| formula | symmetry | case | method | remark | result |
|---|---|---|---|---|---|
| Si–La–Te–O–N glass (22.3 at.% Si, 11.2 at.% La, 5 at.% Te, 41.8 at.% O and 19.7 at.% N) | - | - | ML-r²SCAN+rVV10 | a learned potential made the glass | density 4.42 g/cm³ |
| InSb(110) on top of BaMg$_2$P$_2$(0001) | - | - | ML-r²SCAN+rVV10 with HSE06 band edges | - | valence offset (film less substrate) 0.69 eV |
| P63/mmc BN(0001) on I-4 ZnGa2S4(100) | - | - | ML-r²SCAN+rVV10 with HSE06 band edges | - | valence offset (film less substrate) 1.37 eV |
| Bi$_{23.8}$La$_{12.9}$Ta$_{2.3}$O$_{60.9}$ glass | - | - | ML-r²SCAN+rVV10 | a learned potential made the glass | formation energy -2.23 eV/atom |
| Li2VFeCuSnS6 | Pc | (11-1) surface, from the bulk band edges | ML-r2SCAN | - | ionization energy 5.30 eV |
| Bi2GaSnTe6 | R-3m | - | ML-r²SCAN+rVV10 | - | shear modulus 12.2 GPa |
| Na$_4$Sn$_3$Se$_8$(100) surface | C2/m, #12 | - | ML-r2SCAN | - | surface energy 0.22 J/m2 |
| La solute in Ti at 750 K | - | - | ML-r2SCAN | - | free energy of segregation to grain boundaries -0.42 eV |
| Ti(10-10) contact to HfSe$_3$(001) | - | - | ML-r²SCAN+rVV10 with HSE06 band edges | this method failed a lab check | electron barrier -0.09 eV |
| Ga5Ge3 | C2/m | (100) surface | ML-r2SCAN | - | work function 4.51 eV |
| CsBrO$_3$(11-20) surface | R3m, #160 | - | ML-r²SCAN+rVV10 | - | ionization energy 6.67 eV |
| AgBiAs | P4/nmm, #129 | - | ML-r²SCAN+rVV10 | - | energy of formation 0.11 eV/atom |